amorphous silicon phosphorus aluminum oxide (P/(Si+P+Al) = 0.24, Al/(Si+P+Al) = 0.19) was studied in ML-r²SCAN+rVV10 (remark: a learned potential made the glass), where its formation energy equals -2.84 eV per atom.
Ta solute in Al at 800 K was studied in ML-r2SCAN, where its free energy change per solute atom on segregation from the bulk to grain boundaries equals -0.31 eV.
Within ML-r2SCAN, Ge2O7Sc2 (Fd-3m, cubic) is found to have a low-frequency dielectric constant of 23.3.
The interchange of one Sc atom and one Ta atom in O4ScTa (Pnc2, orthorhombic) (charge: 0) was studied in ML-r2SCAN, where its formation energy of a pair of neighbouring anti-site defects equals 0.69 eV.
Cl8GaTl5 (F-43m, cubic) was studied in ML-HSE06, where its predicted band gap equals 4.24 eV.
CdTe0.4375S0.5625/Cd0.875Mg0.125Se0.25Te0.75, strained to CdTe (001) was studied in ML-HSE06 + SOC (remark: this method failed a lab check), where its Ec(Cd0.875Mg0.125Se0.25Te0.75) - Ec(CdS0.5625Te0.4375) equals 0.26 eV.
Within ML-r²SCAN and r²SCAN+rVV10, CsUO2(AsO4)·4H2O (P4/n, tetragonal) is found to have a low-frequency dielectric constant of 6.38.
Within ML-r2SCAN, the interchange of one As atom and one Sr atom in As2O4Sr (C2/m, monoclinic) (charge: 0) is found to have a formation energy of a pair of neighbouring anti-site defects of 2.81 eV.
Within ML-r²SCAN+rVV10 with HSE06 band edges, monolayer MoSSe (S side down) on Nb2CS2 (remark: this method failed a lab check) is found to have a barrier height ΦBn of 1.20 eV.
Within ML-r²SCAN, quasi-harmonic to first order, Ge8Mn12NdTb (P-6m2, hexagonal) is found to have an average linear CTE at 300 K (r2SCAN) of 15.3 ppm/K.
The interchange of one Y atom and one Pd atom in Pd17Sr6Y (R3m, rhombohedral) (charge: 0) was studied in ML-r2SCAN, where its formation energy of a pair of neighbouring anti-site defects equals 1.62 eV.
CuZn (110) on a hafnium carbide (001) substrate was studied in ML-r²SCAN+rVV10 (remark: this method failed a lab check), where its interfacial cleavage energy equals 2.17 J/m^2.
Within ML-r2SCAN, amorphous niobium tantalum tungsten titanium oxide (Ta/(Nb+Ta+W+Ti) = 0.23, W/(Nb+Ta+W+Ti) = 0.19, Ti/(Nb+Ta+W+Ti) = 0.11) (remark: a learned potential made the glass) is found to have a static relative permittivity of 19.3.
the AlGaAs2 (001)–Pt3Pb interface was studied in ML-r2SCAN, where its interfacial energy γ equals -0.52 J/m^2.
Within ML-r2SCAN, the (001) surface of RaSc2STe2 (P4/mmm) is found to have a WF of 1.71 eV.
Au5La2Sn3(100) surface (C2/c, monoclinic) was studied in ML-r2SCAN, where its WF equals 3.91 eV.
ZnMn2N6 (P-31m) was studied in ML-r²SCAN+U, where its shear modulus equals 65 GPa.
GeMg8O24Ti7(211) surface (I4/m, tetragonal) was studied in ML-r2SCAN, where its surface energy equals 1.30 J/m^2.
Within ML-r²SCAN and r²SCAN+rVV10, AuLaSe2 (Pbcm, orthorhombic) is found to have an electronic dielectric constant of 9.7.
1L tin disulfide in contact with Ti2CCl2 was studied in ML-r²SCAN+rVV10, where its rigid work of separation equals 0.23 J/m^2.
Within ML-r²SCAN+rVV10, As8In7PdS32 (C2, monoclinic) is found to have a ΔEf of -0.29 eV per atom.
1L bismuth oxychloride in contact with nickel (100) was studied in ML-r²SCAN+rVV10 with HSE06 band edges (remark: this method failed a lab check), where its barrier height ΦBn equals -0.33 eV.
zinc (0001) on a Mg-terminated potassium magnesium fluoride (001) substrate was studied in ML-r²SCAN+rVV10 with HSE06 band edges, where its barrier height ΦBn equals 4.55 eV.
AsCl13NbP (Cmc21, orthorhombic) was studied in ML-r²SCAN+rVV10, where its hole effective mass mh* equals 8.1 m_0.
Fe3GaLiNi3P3 (P-6m2, hexagonal) was studied in ML-r2SCAN, where its compression modulus equals 142 GPa.
Within ML-r²SCAN+rVV10 with HSE06 band edges, 1L germanium monosulfide in contact with rhenium (0001) (remark: this method failed a lab check) is found to have a barrier height ΦBn of 0.96 eV.
Within ML-r²SCAN+rVV10, HfPbS3 (Pnma) is found to have a compression modulus of 38.9 GPa.
A neutral vacant Cu site in CuSiTe (P-62m, hexagonal) (Cu-rich) was studied in ML-r2SCAN, where its formation energy E_f equals 0.05 eV.
Cs3I9P2(10-10) surface (P-3m1, trigonal) was studied in an ML model of the study of adsorption in HSE06+D4 (starting from r²SCAN's structures), where its H adsorption energy (HSE06+D4) equals 0.55 eV.
Within an ML model of a dielectric-dependent hybrid + SOC, CaSnO3/YInO3 on LSAT(001) (remark: this method failed a lab check) is found to have an Ec(YInO3) - Ec(CaSnO3) of 0.69 eV.
Zr6MoH10C5Cl3O16 (P-1) was studied in ML-r2SCAN, where its hole effective mass mh* equals 28.9 m_0.
Within ML-r²SCAN+rVV10, a hafnium diboride (10-11) (P6/mmm)/silicon (100) (Fd-3m) junction (remark: this method failed a lab check) is found to have a work of separation (WoS) of 2.62 J/m^2.